Estimates, from a fitted model

Table. ML-estimated band gap [eV].
BI₄ = 2.71
Rb1.94K0.06ZrCl4Br2 = 3.76
ZnPTe₃ = 1.35
Ba₂PSbSe₅ = 1.71
In₈S₃.₃₂Te₁₁.₆₈ (space group #15) = 1.17
CaW2C2N2O8 = 3.51
Yb₂Se₃S₁₂ = 1.69
Ba₃FeSe₀.₄S₃.₆Cl = 1.57
BaLi₂GdTeCl₁₁ = 3.87
Sr2TeO5 = 4.03
NaHg3RhO5 = 1.67
Be₆SmKZn₂Te₁₀ = 1.88
SiHg₃.₉₈Mg₀.₀₂Se₆ = 1.19
LiRu₃(SbO₃)₄ = 1.02
Ta(SO)2 (space group C2/m) = 1.78
K₃PC₂O₇ = 5.02